These calculated values have been blurred a little, so none is exact.

Estimated ideal work of separation for tetragonal MnF2(100) on top of tetragonal K2MgH4(001) (approximate r2SCAN+rVV10): 1.1 J m-2.
Density functional theory with approximate r2SCAN+rVV10 puts the ideal work of separation for Re(0001) in contact with TiC(001) at 3.8 J m-2.
The approximate r2SCAN+rVV10 ideal work of separation for tetragonal MnO2(100) on top of monoclinic Al2O3(100) is 1.0 J m-2.
Within the approximate r2SCAN+rVV10 approximation, the ideal work of separation for cubic BP(110) on top of rhombohedral NaN3(01-12) takes the value 0.4 J m-2.
The approximate r2SCAN+rVV10 number for the ideal work of separation of cubic TaC(100) on top of monoclinic Ba3As14(001) (remark: this method failed a lab check: work of separation) is about 1.13 J m-2.
For K(110) in contact with LiAlO2(100) (remark: this method failed a lab check: a work of adhesion's change between two substrates), the approximate r2SCAN+rVV10 ideal work of separation is 0.47 J m-2.
Note on P-3m1 Mg3Sb2(0001) on R-3m Bi4Te3(10-14): ideal work of separation with approximate r2SCAN+rVV10 is 0.90 J m-2.
The value we adopt for the approximate r2SCAN+rVV10 ideal work of separation of CuAu(101) in contact with ZrN(001) is 1.89 J m-2.
According to approximate r2SCAN+rVV10, the ideal work of separation for Fm-3m CaF2(110) on Pa-3 SrN2O6(110) equals 0.27 J m-2.
